Estimates, from a fitted model

# ML-estimated enthalpy of formation [eV atom⁻¹]; ML-estimated linear thermal expansion coefficient [10⁻⁶ K⁻¹]; ML-estimated volume per atom [Å³ per atom]; ML-estimated indentation hardness [HV]
Tm<sub>0.97</sub>Gd<sub>0.03</sub>Rh<sub>2</sub>Si<sub>2</sub>: -1.11 9.6 15.87 778
BrCl<sub>3</sub>: -0.15 48.0 28.9 46
Ti2S3: -1.56 13.7 17.55 528
Y<sub>4</sub>PH<sub>12</sub>C<sub>6</sub>Br<sub>5</sub>: -0.76 22.0 15.40 200
GdGa4: -0.47 16.9 19.30 300
Ag<sub>2</sub>FeSiS<sub>4</sub>: -0.56 7.3 20.5 240
RbH<sub>2</sub>BrO<sub>3</sub>: -0.76 45.1 15.79 80
RhAl<sub>12</sub>: -0.23 16.8 16.56 380
Br<sub>3</sub>ZnRb: -1.55 32.9 32.6 52
RbTlBr2: -1.42 34.2 36.8 20
Zr<sub>5</sub>Al<sub>3</sub>: -0.47 10.2 20.5 727
Tb<sub>3</sub>AuSe<sub>6</sub>: -1.59 12.0 24.1 320
ZrTi2: -0.04 7.7 19.58 260
ScAgCl4: -1.82 20.1 24.5 90
Rb2Pd2Pt3F18: -1.79 21.3 14.73 320
CeZr<sub>2</sub>O<sub>6</sub>: -3.73 7.3 12.50 1000
LaO2: -3.27 13.3 14.99 647
CeNi<sub>5</sub>Pt: -0.38 11.1 14.02 517
H2RhNClO2F3: -0.99 26.2 12.76 110
Mn2Ge6N6O7: -1.08 3.6 13.57 800
Cl<sub>6</sub>HgK<sub>4</sub>: -1.85 36.3 29.0 38
Ag<sub>3</sub>S: -0.05 21.0 18.15 58
Mn<sub>6</sub>Co<sub>3</sub>Ni<sub>5</sub>Sb<sub>4</sub>: -0.27 13.5 14.37 400
GdFe (Pnma, #62): -0.07 13.4 21.1 260